ML estimates for known or invented materials (not simulated directly).

Formula	Symmetry	Method	Estimated E_gap [eV]
Cu2HfO3	P4/nmm	ML-GW (G0W0 from r2SCAN)	1.30
Bi4NI3F2	P2/m	ML-HSE06 hybrid DFT	0.18
V2SbO7F	Cmmm	ML-HSE06 hybrid DFT	2.26
Li2Al6Cu2Te3O18	P3m1	ML-QSGW	4.21
InAsSe2S2	P1	ML-HSE06+D3	2.26
YPaSe4	Cm	ML-HSE06 hybrid DFT	1.70
Ga2Te2IBr	Cm	ML-HSE06 hybrid DFT	2.00
Tl2SrCeS4	P2/m	ML-HSE06 hybrid DFT	1.19
Mn3Lu2O6	C2/m	ML-HSE06 hybrid DFT	3.31
C12H24MnN10O8	P2	ML-HSE06 hybrid DFT	4.02
Ca3CN3	P6_3/m	ML-HSE06 hybrid DFT	0.12
Na2Sr3Li6Ca3Si4N12	P-1	ML-HSE06 hybrid DFT	3.60